Li₂VO₄H (P2₁) was studied in ML-r²SCAN, where its predicted band gap equals 4.28 eV.
Hf6Ti5Co2Ge10C8 (P2/m) was studied in ML-r2SCAN+rVV10, where its predicted band gap equals 0.00 eV.